{"compound": "amorphous La86Ta14 oxynitride with 75% N", "method": "ML-DFT (r2SCAN)", "remark": "a learned potential made the glass", "static dielectric constant ε_0": 28.0}